Machine-learning estimates, not calculations

When Im-3m W(100) on I-4 Cu2ZnSnSe4(001) is calculated with ML-r²SCAN+rVV10 (remark: this method failed a lab check: work of separation), the interfacial work of separation is 3.31 J/m².